These calculated values have been blurred a little, so none is exact.

The approximate r2SCAN+rVV10 with HSE06 band edges functional places the n-SBH for Ru(0001)/Ba2ZnN2(110) (remark: this method failed a lab check: a barrier's change between two metals on one substrate) at 0.25 eV.
Within the approximate r²SCAN approximation, the ΔE (substituting for In in bulk InP, relative to the main interface site) for Al substituting for Ga or In at the In0.5Ga0.5As/InP(001) interface (1.43×10¹⁴ per cm²) takes the value about -0.03 eV.
For S on O's site next to Ta on Hf's site in monoclinic HfO2 (P21/c) (remark: some electrons of S_O–Ta_Hf(-2) may be the host's own; a level of S_O–Ta_Hf may be missing), the binding energy (> 0 is attractive) for n-type limit, E_F = E_c at the approximate HSE level of theory is about 0.18 eV.
When vanadium interstitial migration in rutile germanium dioxide (q = +3, unpaired electrons: 2) is treated with approximate HSE, the migration barrier along [0 0 1] is 1.0 eV.
For reference, the approximate r2SCAN (VASP, relaxed) dopant segregation energy referenced to the bulk for the Ga impurity occupying Si site 1 in atomic plane 1 of an amorphous Ti0.50(Si,Ge)0.50 contact to Si0.5Ge0.5 (sample 10, neighbouring atoms: 2 Ti, 2 Ge and 1 Si) is about -1.0 eV.
The approximate r²SCAN functional places the segregation energy normalised per defect for the W Σ9(114) GB doped interstitially with O at site 1 (cell enlarged by a factor of 2) at -2.98 eV.
In approximate HSE, the peak energy of the highest guest-atom jump associated with C migration by the vacancy mechanism in SnO (P4/nmm, tetragonal, on O's site, paired with a vacancy of O, charge 0) is about 0.7 eV.
For the binding energy (> 0 is attractive) for (Ti_Hf–V_Si)′′′′ from Ti_Hf^× + V_Si′′′′ for Ti on Hf's site next to a vacancy of Si in HfSiO4 (I41/amd) (remark: Ti_Hf–v_Si(-4) may not be converged; Ti_Hf–v_Si can rearrange into a lower defect; v_Si(-4) may not be converged; v_Si can rearrange into a lower defect), the approximate HSE value is about 1.2 eV.
Approximate HSE | Sc substituting for Ga or In at the In0.5Ga0.5P/GaAs(001) interface (1.56×10¹⁴ per cm²) | impurity transfer energy from bulk GaAs to bulk In0.5Ga0.5P | about -0.53 eV
Using approximate HSE06 + SOC, we find that the conduction-band edge of Al0.9375Ga0.0625N above that of Al0.625Ga0.375N for an AlxGa1−xN (x = 0.625)/AlxGa1−xN (x = 0.9375) heterostructure on a (0001) GaN substrate is about 0.47 eV.
For substitutional P on Si site 24, coordinated by 7 Ti and 2 Si, on the film side of the interface between Si and amorphous Ti0.50Si0.50 (wide sample 6), the change in electron barrier height (ΔΦ_B,n) at the approximate HSE06 + SOC level of theory is about 0.0 eV.
With the approximate r²SCAN functional, the segregation energy normalised per defect for a Σ19(116) grain boundary in Mo with S at interstitial site 3 works out to about -3.0 eV.
According to approximate PBE0, the charge-state transition level (3+/2+) referenced to the VBM for C on Al's site in alpha-Al2O3 (R-3c) equals about 0.88 eV.
Note that the approximate r2SCAN (VASP, unrelaxed, k points: 2) dopant segregation energy referenced to the bulk for Ga for Si in plane 4 (site 1, with 2 Ge and 2 Si as neighbours) at a contact of amorphous Ti0.50(Si,Ge)0.50 on Si0.5Ge0.5, sample 14 is about -0.36 eV.
[approximate r²SCAN] The energy of the lowest-lying structure found with net charge -1 and pair distance 4.51 Å, referenced to the closest pair for the Al_Ga–Zn_Ga center in monoclinic InGaZnO4 (IGZO) (P2/m, an ordered alloy) is about 0.25 eV.
Note that the approximate r²SCAN peak energy of the highest guest-atom jump for vacancy-assisted diffusion of substitutional sulfur on oxygen sites in hexagonal lanthanum oxide (q = 0) (remark: At the highest saddle the closed shell isn't the lowest electronic state; In r2SCAN a state with 2 unpaired electrons is lower at the lowest form or the saddle, and no path was calculated in it) is 2.99 eV.
In the approximate HSE06 + SOC description of an InxGa1−xAs (x = 0.6875)/GaAs1−xSbx (x = 0.5) heterostructure on a (001) InAs0.25P0.75 substrate, the valence-band edge of In0.6875Ga0.3125As above that of GaAs0.5Sb0.5 is about -0.7 eV.
